For comparison, P6/mmm V4AlLa has an ML-estimated bulk modulus of 85 GPa. For comparison, SnZr has an ML-estimated electron work function of 5.84 eV. For comparison, Na3La2IO4 has an ML-estimated elastic constant C13 of 22.4 GPa. For comparison, Al0.73Ga0.27As has an ML-estimated band gap of 2.05 eV. For comparison, Bi4Co2S9 has an ML-estimated bulk modulus of 37.9 GPa. For comparison, CoAl2 has an ML-estimated thermal conductivity κ of 34 W/mK. For comparison, SnCs2GeI6 has an ML-estimated band gap of 1.08 eV. For comparison, Mn0.3944Mg0.0986Sc2.473O4 has an ML-estimated ΔH_f of -3.68 eV/atom. For comparison, Mo3TiK2O12 has an ML-estimated volume per atom of 15.5 Å³. For comparison, Zr3Si3RuO14 has an ML-estimated Young's modulus of 278 GPa. For comparison, Ni3AlLiO5 has an ML-estimated elastic constant C44 of 79 GPa. For comparison, RhIrBaRb3F12 has an ML-estimated stiffness coefficient C12 of 14.9 GPa.